- MoCu6In5 (P-3m1): ML-r2SCAN resistivity at 300 K 23.9 μΩ cm
- Th13N14 (R-3m): ML-PBEsol resistivity at 300 K 30.6 μΩ cm
- Y6IrSe5 (P21): ML-r2SCAN resistivity at 300 K 156 μΩ cm
- La5Tl3Sb2 (P-31m): ML-PBEsol + spin-orbit coupling resistivity at 300 K 140 μΩ cm
- NdGe2Al2 (P4/nmm): ML-r2SCAN resistivity at 300 K 23.8 μΩ cm
- In3Ge2 (Pm-3m): ML-r2SCAN resistivity at 300 K 22.2 μΩ cm
- La4Sn2Si (C2/m): ML-r2SCAN resistivity at 300 K 154 μΩ cm
- Mg2Sc4ZnGa (Ibam): ML-PBEsol + spin-orbit coupling resistivity at 300 K 63 μΩ cm